Machine-learning estimates, not calculations

Ta2AlC(0001) [P63/mmc]/SrMg(111) [Pm-3m] interface by estimated r2SCAN+rVV10 → work of separation 2.81 J/m²
Zr2Ni(110) [I4/mcm]/Co2AlSi2(0001) [P-3m1] interface by estimated r2SCAN+rVV10 → work of separation 4 J/m²
Mo3Al2C(100) [P4132]/W5Si3(100) [I4/mcm] interface by estimated r2SCAN+rVV10 → work of separation 3.57 J/m²
BaBr2(101) [Pnma]/K2PdCl4(111) [P4/mmm] interface by estimated r2SCAN+rVV10 → work of separation 0.31 J/m²